{"formula": "F-43m ZnTe(100) on Fdd2 Au2O3(010)", "xc": "ML-r²SCAN+rVV10 with HSE06 band edges", "valence-band offset (film minus the substrate) [eV]": 0.9}
{"formula": "tetragonal Si3Ge (112) [diamond structure (110)] covered by pyroxene-type BiGaO3 (010)", "xc": "ML-r²SCAN+rVV10 with HSE06 band edges", "valence-band offset (film minus the substrate) [eV]": -1.7}
{"formula": "tetragonal ScVO4 (101) covered by cubic KHgF3 (110)", "xc": "ML-r²SCAN+rVV10 with HSE06 band edges", "valence-band offset (film minus the substrate) [eV]": 0.5}
{"formula": "Pm-3m CsAu(110) on Cmcm AgCuS(010)", "xc": "ML-r²SCAN+rVV10 with HSE06 band edges", "valence-band offset (film minus the substrate) [eV]": 0.0}
{"formula": "monoclinic In2Ge2O7 (010) covered by rhombohedral RbHoSe2 (10-14)", "xc": "ML-r²SCAN+rVV10 with HSE06 band edges", "remark": "4f levels left out", "valence-band offset (film minus the substrate) [eV]": 2.8}
{"formula": "Fd-3m Mg2GeO4(110) on P63/m Si3N4(10-10)", "xc": "ML-r²SCAN+rVV10 with HSE06 band edges", "valence-band offset (film minus the substrate) [eV]": -1.9}
{"formula": "tetragonal CuInSe2 (110) covered by tetragonal AgInSe2 (110)", "xc": "ML-r²SCAN+rVV10 with HSE06 band edges", "valence-band offset (film minus the substrate) [eV]": -0.2}
{"formula": "rhombohedral Al2O3 (01-12) covered by orthorhombic CsO (010)", "xc": "ML-r²SCAN+rVV10 with HSE06 band edges", "valence-band offset (film minus the substrate) [eV]": 3.0}
{"formula": "orthorhombic Ag3AsS4 (010) covered by rock-salt MgO (100)", "xc": "ML-r²SCAN+rVV10 with HSE06 band edges", "valence-band offset (film minus the substrate) [eV]": -0.4}
{"formula": "orthorhombic KCuO2 (010) covered by palmierite-type Ba3P2O8 (0001), coincidence cell 2", "xc": "ML-r²SCAN+rVV10 with HSE06 band edges", "valence-band offset (film minus the substrate) [eV]": -0.2}
{"formula": "cubic BaSnO3 (110) covered by trigonal CaMg2N2 (0001)", "xc": "ML-r²SCAN+rVV10 with HSE06 band edges", "valence-band offset (film minus the substrate) [eV]": 2.6}
{"formula": "tetragonal Bi2O2Se (103) covered by half-Heusler VFeSb (110)", "xc": "ML-r²SCAN+rVV10 with HSE06 band edges", "valence-band offset (film minus the substrate) [eV]": 0.7}
{"formula": "cubic C (100) covered by 6H SiC (10-10)", "xc": "ML-r²SCAN+rVV10 with HSE06 band edges", "valence-band offset (film minus the substrate) [eV]": -0.4}
{"formula": "cubic perovskite PbGeO3 (110) covered by cubic BP (110), coincidence cell 4", "xc": "ML-r²SCAN+rVV10 with HSE06 band edges", "valence-band offset (film minus the substrate) [eV]": 1.2}
{"formula": "orthorhombic Pb2OClF (001) covered by monoclinic Nb2O5 (111)", "xc": "ML-r²SCAN+rVV10 with HSE06 band edges", "valence-band offset (film minus the substrate) [eV]": -1.0}
{"formula": "Cmc21 Ca3Ti2O7(100) on R-3c Ga2O3(10-11), fit 2", "xc": "ML-r²SCAN+rVV10 with HSE06 band edges", "valence-band offset (film minus the substrate) [eV]": 0.7}
{"formula": "hexagonal K3P (0001) covered by SiO2 (101) [P4_12_12]", "xc": "ML-r²SCAN+rVV10 with HSE06 band edges", "valence-band offset (film minus the substrate) [eV]": -4.9}
{"formula": "PuBr3-type DyCl3 (010) covered by palmierite-type Ba3P2O8 (0001), coincidence cell 2", "xc": "ML-r²SCAN+rVV10 with HSE06 band edges", "remark": "4f levels left out", "valence-band offset (film minus the substrate) [eV]": 2.8}
{"formula": "rhombohedral CuRhO2 (10-14) covered by rhombohedral B (11-20)", "xc": "ML-r²SCAN+rVV10 with HSE06 band edges", "valence-band offset (film minus the substrate) [eV]": 1.2}
{"formula": "P4/nmm PrOI(001) on P63mc CdS(10-10)", "xc": "ML-r²SCAN+rVV10 with HSE06 band edges", "remark": "4f levels left out", "valence-band offset (film minus the substrate) [eV]": -0.5}
{"formula": "R3m MoS2(0001) on Fm-3m CaO(100)", "xc": "ML-r²SCAN+rVV10 with HSE06 band edges", "valence-band offset (film minus the substrate) [eV]": 0.0}
{"formula": "monoclinic ZnV2O6 (201) covered by tetragonal Ga2AsP (100) [zincblende (110)]", "xc": "ML-r²SCAN+rVV10 with HSE06 band edges", "valence-band offset (film minus the substrate) [eV]": 2.7}
{"formula": "orthorhombic CsCuO (010) covered by cubic Rb2S (111), coincidence cell 3", "xc": "ML-r²SCAN+rVV10 with HSE06 band edges", "valence-band offset (film minus the substrate) [eV]": -0.2}
{"formula": "Pnma CaSnO3(001) on P63/mmc InGaO3(11-20)", "xc": "ML-r²SCAN+rVV10 with HSE06 band edges", "valence-band offset (film minus the substrate) [eV]": -0.2}
{"formula": "P4mm BaTiO3(100) on P42/mnm GeO2(110)", "xc": "ML-r²SCAN+rVV10 with HSE06 band edges", "valence-band offset (film minus the substrate) [eV]": 0.8}
{"formula": "c-BN (100) covered by rock-salt KF (100)", "xc": "ML-r²SCAN+rVV10 with HSE06 band edges", "valence-band offset (film minus the substrate) [eV]": -4.9}
{"formula": "tetragonal BaTiO3 (210) covered by cubic SrSe (100)", "xc": "ML-r²SCAN+rVV10 with HSE06 band edges", "valence-band offset (film minus the substrate) [eV]": 1.4}
{"formula": "Pm-3m KZnF3(100) on I-42d ZnSiAs2(001)", "xc": "ML-r²SCAN+rVV10 with HSE06 band edges", "valence-band offset (film minus the substrate) [eV]": -2.3}
{"formula": "orthorhombic GeSe (001) covered by rhombohedral NaInSe2 (10-14)", "xc": "ML-r²SCAN+rVV10 with HSE06 band edges", "valence-band offset (film minus the substrate) [eV]": -1.1}
{"formula": "tetragonal K2MgH4 (001) covered by hexagonal CaIn2P2 (10-12)", "xc": "ML-r²SCAN+rVV10 with HSE06 band edges", "valence-band offset (film minus the substrate) [eV]": 2.8}
{"formula": "tetragonal GeO2 (110) covered by trigonal HfS2 (0001)", "xc": "ML-r²SCAN+rVV10 with HSE06 band edges", "valence-band offset (film minus the substrate) [eV]": 2.6}
{"formula": "P-3m1 Sm2O2Se(01-11) on P212121 KAs(010)", "xc": "ML-r²SCAN+rVV10 with HSE06 band edges", "remark": "4f levels left out", "valence-band offset (film minus the substrate) [eV]": -1.8}